Q: What does ML-r2SCAN meta-GGA give for amorphous Fe62Si30B8 (remark: a learned potential made the glass)?
A: The ΔE$_{form}$ is -0.07 eV atom⁻¹.

Q: What does ML-r2SCAN+U+rVV10 give for NbVO5 (Pnma)?
A: The ε(0) is 30.2.

Task: estimate the ML-HSE06 + spin-orbit coupling result for the In$_{0.0625}$Al$_{0.9375}$As$_{0.1875}$Sb$_{0.8125}$/Al$_x$Ga$_{1-x}$Sb (x = 0.375) heterojunction, coherently strained to (001)-oriented In$_{0.0625}$Al$_{0.9375}$Sb (remark: this method failed a lab check).
Answer: E$_v$(In$_{0.0625}$Al$_{0.9375}$As$_{0.1875}$Sb$_{0.8125}$) - E$_v$(Al$_{0.375}$Ga$_{0.625}$Sb) -0.31 eV

Task: estimate the ML-r2SCAN meta-GGA result for the Hg$_2$Th$_3$C(001) surface (Pmmn, No. 59).
Answer: surface energy per unit area 0.95 J/m²

Task: estimate the ML-r2SCAN+rVV10 result for the (100) surface of AgLiGaBS4 (P2221).
Answer: surface energy per unit area 0.60 J/m²

Task: estimate the ML-HSE06 hybrid DFT result for interstitial H in Ge5Te2S8 (I-4) (remark: further charges may be stable).
Answer: (0/+) charge transition level above the VBM 1.64 eV

Task: estimate the ML-r2SCAN+rVV10 result for F and Ca on each other's sites in Zn$_2$CaF$_6$ (P$\bar{3}$1m, No. 162) (charge: 0).
Answer: site-exchange energy for two neighboring atoms 6.08 eV

Task: estimate the ML-r2SCAN+rVV10 result for Mg(0001) in contact with B-terminated HfB$_2$(0001) (remark: this method failed a lab check).
Answer: interfacial work of separation 3.74 J/m²